Estimates, from a fitted model

# ML-estimated thermal expansion coefficient [10⁻⁶/K]; ML-estimated volume per atom [Å³]
H4HfNb2S9 is 17.5, 19.85
Ga6SiTe10 is 12.2, 30.8
CaRu3 is 10.0, 16.79
Co2.67Mn0.3Zn1.01N0.95O0.07 is 11.6, 10.75
Ti6SSiGe4 is 11.1, 15.50
Na0.94Ti0.2Ni0.8O2 [R-3m] is 13.6, 10.29
CdIn6Te10 is 10.1, 34.8
Zr0.99Hf0.01S0.97Se1.03 is 13.4, 23.9
Bi3O6Pr is 13.2, 16.48
Yb0.7Lu0.3BO3 is 5.9, 10.91
Ca2Sc2B4O11 is 6.9, 10.84
Y0.4Dy0.6Bi [Fm-3m] is 11.8, 30.7
AlLiS2 is 9.0, 19.69
ClMn is 25.9, 21.0
V2SO6 is 14.7, 12.16
O8Te2Zr is 4.9, 12.31
Ca10Mg4N16Si5 is 9.5, 13.40
CNd2O is 9.7, 17.87
CoRh2Se4 is 12.0, 17.93
H5Li3Mn is 25.4, 8.92
MgTe3Zr is 14.8, 29.1
Ir5Mg2MnP2 is 10.0, 14.24
B4Co4Si is 9.3, 8.57
O24Rh8Sr9 is 11.8, 12.60
Al2Li2O7Sb2 is 9.8, 13.73
Ba4Dy3LaO10 is 10.4, 18.07
Hf1.3Zr0.7SN2 is 7.2, 14.20
B2Cl2Pt is 17.8, 18.86
HfInSiTi is 9.9, 18.20
FeLiO8Te2 is 10.2, 11.24
Al2Cs2O7P2 is 16.2, 17.40
Tm0.9Mg0.1 is 13.2, 29.6